Properties predicted by machine learning for known or invented materials

niobium monoselenide (Pnma, orthorhombic) by ML-DFT (r2SCAN) -> highest plasma frequency ωp in any direction 3.63 eV
YZn3Cu2B5 (P4mm, tetragonal) by ML-DFT (r2SCAN) -> highest plasma frequency ωp in any direction 5.52 eV
HfTi2S (Cmcm, orthorhombic) by ML-DFT (r2SCAN) -> highest plasma frequency ωp in any direction 3.09 eV
Mn2FeF8 (I-42m) by ML-r2SCAN+U -> highest plasma frequency ωp in any direction 1.73 eV
Ca2MgAu2Ga3 (Cm) by ML-DFT (r2SCAN) -> highest plasma frequency ωp in any direction 5.00 eV
GdRhSi3 (I4mm) by ML-DFT (r2SCAN) -> highest plasma frequency ωp in any direction 4.13 eV
Y7AgSn8Te7S (I4/mmm) by ML-r2SCAN+rVV10 -> highest plasma frequency ωp in any direction 4.58 eV
Mn2Rh6Si (C2/m) by ML-DFT (r2SCAN) -> highest plasma frequency ωp in any direction 2.91 eV
Ca2ZnAg3 (P63/mmc) by ML-DFT (r2SCAN) -> highest plasma frequency ωp in any direction 5.10 eV
Y5AuFe2 (I4/mcm, tetragonal) by ML-DFT (r2SCAN) -> highest plasma frequency ωp in any direction 1.86 eV
Ba5Y3In3Ga2Pt2 (P3m1, trigonal) by ML-DFT (r2SCAN) -> highest plasma frequency ωp in any direction 1.91 eV
Fe3Co4Ge2 (P-3m1) by ML-DFT (r2SCAN) -> highest plasma frequency ωp in any direction 5.74 eV
Ti3ZrN4 (P63/mmc, hexagonal) by ML-DFT (r2SCAN) -> highest plasma frequency ωp in any direction 3.92 eV
Ni6YIr (P-6m2) by ML-DFT (r2SCAN) -> highest plasma frequency ωp in any direction 3.58 eV
Ti5NiZn4 (P4/mmm, tetragonal) by ML-DFT (r2SCAN) -> highest plasma frequency ωp in any direction 3.40 eV
Ti6CSe2 (P-62m, hexagonal) by ML-DFT (r2SCAN) -> highest plasma frequency ωp in any direction 2.51 eV